Task: estimate the ML-r²SCAN result for the (104) surface plane of Ti3O5 (P4/mmm, #123).
Answer: E_vac − E_F 3.51 eV

Q: What does ML-r2SCAN+rVV10 give for the (11-20) surface plane of NaAgCdSe2 (P3m1, #156)?
A: The valence band maximum below the vacuum level is 5.12 eV.

Task: estimate the ML model of a dielectric-dependent hybrid + spin-orbit coupling result for PbTiO3/Sr0.5Pb0.5TiO3 on PrScO3(001) (remark: this method failed a lab check).
Answer: VBO (PbTiO3 relative to Sr0.5Pb0.5TiO3) 0.14 eV

Q: What does ML-r²SCAN give for a-Se0.73As0.16Bi0.11 (remark: a learned potential made the glass)?
A: The static k value is 14.2.

Task: estimate the ML-r2SCAN with HSE06's shift result for a-Se0.76Sb0.2S0.04 (remark: a learned potential made the glass; this method failed a lab check).
Answer: predicted Tauc gap energy E_T 1.22 eV

Task: estimate the ML-HSE result for Ca2Bi10O17 (Cm, #8).
Answer: predicted band gap 2.85 eV

Q: What does ML-r²SCAN give for Na8NbPO9 (P-1, #2)?
A: The r2SCAN electronic dielectric constant is 2.71.

Task: estimate the ML-r²SCAN result for the (31-2) surface plane of Zr4In3Ni2Te4S6 (Cm, #8).
Answer: E_vac − E_F 4.58 eV